# Machine-learning estimates (not simulated directly)

We ran ML-r2SCAN+rVV10 on a TiRu (111)/cubic CdS (110) stack (remark: this method failed a lab check) and found that its work of separation is 2.50 J/m².
When orthorhombic KMg2TlCdGe4Se13 in Pmn21 is calculated with ML-r2SCAN, the bulk modulus is 20.5 GPa.